Estimated by a model fitted to DFT

When the CrB-type TaB(010)/hexagonal Hf(0001) interface is calculated with ML-predicted r2SCAN+rVV10, the separation work is 5.03 J/m².

We ran ML-predicted r2SCAN+rVV10 on the hexagonal Pr(0001)/orthorhombic Ca3SiO(100) interface (remark: this method failed a lab check: work of separation) and found that its separation work is 1.08 J/m².